Output of a DFT surrogate

| Compound | Symmetry | Functional | High-frequency dielectric constant ε_∞ |
|---|---|---|---|
| VTiMnSe₄ | Cm | ML-DFT-HSE06 | 12.5 |
| Hf₂Ga₂O₇ | Fd-3m | ML-r2SCAN and HSE06 | 4.33 |